All results below come from a machine-learned surrogate that estimates what the named method would give; none is a calculation or measurement. Some random noise has been added.

ML-estimated r2SCAN+rVV10 relaxed interfacial work of separation for the interface between osmium(0001) and nickel germanide (111) containing O impurities at 2.5e14 cm⁻² (remark: this method has passed no lab check, and failed one on pairs that react): about 2.9 J m⁻².
Note on the lead(111)/Zr-ended zirconium tin carbide (0001) stack with Ti at a dose of 4.4e14 cm^-2 between the layers (remark: not checked against measurements): film-substrate work of separation (including relaxation, with the impurity remaining on the surface where it is more stable) with ML-estimated DFT (r2SCAN) is about 2.43 J m⁻².
With exchange and correlation described by ML-estimated DFT (r2SCAN), the relaxed work of adhesion for ruthenium(0001) on tetragonal zirconia-type hafnium oxide (001) with F impurities at 1.0e15 cm⁻² trapped beneath the film (remark: not checked against measurements) is 0.9 J m⁻².
With ML-estimated r2SCAN+rVV10, the relaxed work of separation for tantalum(110) on molybdenum mononitride (10-10) with 0.56 ML of O where the two meet (remark: this method has passed no lab check, and failed one on pairs that react) is 2.0 J m⁻².
Property: film-substrate work of separation (including relaxation, with the impurity remaining on the surface where it is more stable); system: the gold(111)/ruthenium dioxide (110) junction incorporating 1.0e15 O atoms per square centimetre (remark: not checked against measurements); ML-estimated DFT (r2SCAN) value: about 0.4 J m⁻².
The ML-estimated r2SCAN+rVV10 number for the relaxed adhesion energy (work per area to split the interface, minimized over which surface keeps the impurity) of an interface holding S at an areal density of 4.9 nm^-2 between platinum(111) and α-cristobalite-type silica(101) (remark: this method failed a lab check: a work of adhesion's change between two substrates) is 0.3 J m⁻².
